crystalline HfN on amorphous HfO2 | ML-DFT (r2SCAN) (remark: a learned potential made the glass; this method failed a lab check) | WF_eff: 3.55 eV
MnZr/a-HfO$_2$ stack | ML-DFT (r2SCAN) (remark: a learned potential made the glass; this method failed a lab check) | WF_eff: 3.50 eV
Sc3La on amorphous SiO2 | ML-DFT (r2SCAN) (remark: a learned potential made the glass; this method failed a lab check) | WF_eff: 3.21 eV
La3Ru on amorphous Al2O3 | ML-DFT (r2SCAN) (remark: a learned potential made the glass; this method failed a lab check) | WF_eff: 3.35 eV